Learned estimates of DFT results for real and hypothetical materials (not simulated directly)

With ML-r2SCAN meta-GGA, we obtain for LiZn4GePd2Au2 in R3m an E_coh of 3.0 eV/atom.
Calculations on Cu3InTe4 in I-42m with ML-r2SCAN meta-GGA yield an E_coh of 3.1 eV/atom.
With ML-r2SCAN meta-GGA, we obtain for Mg6PdGa3 in P2_1/m an E_coh of 2.5 eV/atom.
Calculations on Ag3GaSnS5 in P2/c with ML-r2SCAN+rVV10 yield an E_coh of 3.5 eV/atom.
With ML-r2SCAN meta-GGA, we obtain for MgSrPdO3 in Imm2 an E_coh of 4.9 eV/atom.
Calculations on La13YMg2Fe2 in Pnnm with ML-r2SCAN meta-GGA yield an E_coh of 3.7 eV/atom.
Calculations on Al9Co15Ni3P4Pd2 in P-4m2 with ML-r2SCAN meta-GGA yield an E_coh of 4.7 eV/atom.
With ML-r2SCAN meta-GGA, we obtain for ordered Zr0.5Ti0.5Al in P4/mmm an E_coh of 4.8 eV/atom.